Machine-learning estimates for known or invented materials (not first-principles results).

According to ML-r²SCAN, the La5YAl6O18 (10-10) surface [P321] has a surface energy σ of 1.64 J/m^2.